Machine-learning estimates

[ML-r2SCAN meta-GGA] Cs5SiP3 (Pnma, orthorhombic), temperature: 300: isotopically pure average lattice thermal conductivity at 300 K (r2SCAN, BTE) = 0.34 W/mK